1. Ru4PdSc4 (space group I4/mmm): ML-DFT-r2SCAN reflectivity for light of wavelength 633 nm 55 %
2. Cs3VO(ZrO3)(O2)2 (space group Cm): ML-DFT-r2SCAN highest infrared intensity among the vibrational modes 1256 km/mol
3. NdGaO₃ (space group #157), at 300 K: ML-r²SCAN+U phonon frequency below which 90% of the heat is carried 204 cm^-1
4. La₄SbAs₂P (space group #1): ML-r²SCAN+rVV10 and r²SCAN maximum longitudinal piezoelectric voltage coefficient g33* 14 mV m/N
5. BaCa₂Cu₇C₂ (space group #166): ML-DFT-r2SCAN g(EF) 0.37 per eV per atom
6. Ba3LaAu4 (space group P4/mmm): ML-DFT-r2SCAN imaginary dielectric function ε2 (interband only) at 1.25 eV 11
7. Sr₃In₂P₄ (space group #15): ML-r²SCAN+rVV10 and r²SCAN polaron binding energy for holes 26 meV
8. AuSBr (space group P-1): ML-r²SCAN+rVV10 shifted to the HSE06 gap direct absorption edge (α = 1 μm⁻¹) 1.5 eV